# Predictions of a model fitted to DFT (not simulated directly)

With ML-DFT (r2SCAN), we obtain for triclinic Rh₃Bi₈Ni₃InZn₁₆Al (P1̄) a position of the reflectivity dip of 497 nm.
With ML-DFT (r2SCAN), we obtain for monoclinic Ba₂Hf₃MgIn₆Ge₁₆Au₁₂ (C2/c) a position of the reflectivity dip of 544 nm.
With ML-DFT (r2SCAN), we obtain for CaZrMg2Ni (P4/mmm) a position of the reflectivity dip of 547 nm.
Calculations on tetragonal Zr-Ag-Au compound Zr₂AgAu (P4mm) with ML-DFT (r2SCAN) yield a position of the reflectivity dip of 625 nm.